Estimates, from a fitted model

# ML-estimated hardness H [GPa]; ML-estimated formation enthalpy [eV per atom]
BaAl2SnS6 | 3.47, -1.36
GeO (germanous oxide) | 3.52, -1.41
AgCdSe₄ | 1.50, -0.26
SrLuTlS3 | 2.03, -1.87
Al8Ir3 | 9.2, -0.74
C₀.₃N₀.₇ | 2.18, 0.53
Mg3Sc2Si6O18 | 11.6, -3.34
In₃BiPd₄ | 2.71, -0.52
Ni2AlC | 5.4, -0.25
NiAlS | 4.85, -0.70
HfTaVZrC₅Pt | 15.3, -0.64
O₅SiB₂ | 11.7, -2.87
Al₀.₁₅Fe₁.₈₆Mn₀.₀₃Mo₂.₉₈O₈ | 6.5, -1.91
S0.9947Rh0.0053 | 0.53, -0.03
Mn₇GeTe₁₂ | 1.62, -0.42
SrErAg₀.₉₈K₀.₀₂S₃ | 2.29, -1.84
NbKCu2P4 | 4.39, -0.47
Co₀.₉₇Fe₀.₀₃Ge | 6.9, -0.20
Al₀.₉Ga₀.₁Sb | 3.96, -0.26
Zr₂Ni₀.₈₇Fe₀.₁₃ (I4/mcm) | 6.0, -0.35
MgTb₂Si₂ | 6.3, -0.76
MoVNbTa | 4.76, -0.08
Ce₃Si₂ | 4.16, -0.74
Ga₅Yb₃O₁₂ | 13.8, -2.86